cubic HfO2(110)/cubic GaAs(110) interface | ML-r2SCAN+rVV10 with HSE06 band edges | valence band discontinuity ΔEv (positive if higher in the film): -3.25 eV